Machine-learning estimates, not calculations

When C_{Si}-Au_{C} in 4H-silicon carbide is calculated with ML-hybrid DFT (HSE06) (remark: shallow levels aren't counted), the transition level below conduction band (-1/-2) is 0.62 eV.